# Values estimated by a neural network for real and hypothetical materials

The (101) surface of CuCdF4 [I4/mcm] was studied in ML-r²SCAN+U+rVV10, where its surface formation energy equals 0.87 J/m^2.